These calculated values have been blurred a little, so none is exact

α-quartz SiO2 (P3221), Sn on Si's site next to interstitial H
functional: approximate HSE06 hybrid DFT
(+1/0) donor level above the valence band: 4.24 eV

m-HfO₂, Si_Hf-Si_Hf
functional: approximate HSE06 hybrid DFT
remark: some electrons of Si_Hf–Si_Hf(-4) may be the host's own; Si_Hf–Si_Hf(-4) may not be converged
(-2/-4) transition level above the valence band: 5.33 eV

GaN, B_Ga-C_Ga
functional: approximate HSE06 hybrid DFT
binding energy (energy cost of separating the pair) for B_Ga (q = 0) + C_Ga (q = +1) ⇌ (B_Ga–C_Ga) (q = +1): 0.51 eV

h-BN, Mg_B-N_B
functional: approximate HSE06 hybrid DFT
(+1/0) donor level above the valence band: 2.25 eV

alpha-Al₂O₃, C_Al-V_O
functional: approximate HSE06 hybrid DFT
remark: C_Al–v_O(-1) can rearrange into a lower defect; C_Al–v_O can rearrange into a lower defect
(+1/-1) transition level above the valence band: 4.65 eV

4H-SiC (P63mc), Ti on Si's site next to interstitial O
functional: approximate HSE06 hybrid DFT
(0/-2) transition level above the valence band: 2.9 eV

monoclinic ordered Hf₀.₅Zr₀.₅O₂ (Pc), W_Hf-Hᵢ, ordered alloy structure
functional: approximate HSE06 hybrid DFT
binding energy (energy cost of separating the pair) for neutral pair from neutral constituents: 1.5 eV

monoclinic ZrO₂ (P2₁/c), La_Zr-Sr_Zr
functional: approximate HSE06 hybrid DFT
remark: the host may rearrange around La_Zr–Sr_Zr(-1)
(-1/-3) transition level above the valence band: 2.2 eV

Si, Ga_Si-Se_Si
functional: approximate HSE06 hybrid DFT
(+1/0) donor level above the valence band: 1.17 eV